Estimates from a network trained on simulations for materials that may not exist (not calculations):

When v<sub>Ir</sub>[0] in BaMnIrO<sub>6</sub> (barium manganese iridium oxide) (P312, trigonal) (μ_Ir at the Ir-rich limit) is calculated with ML-r2SCAN+U, the change of net moment is 1.21 μB.
When Pt3Sn2 (Pnma) is calculated with ML-r2SCAN, the interband ε2 (0.75 eV) is 50.7.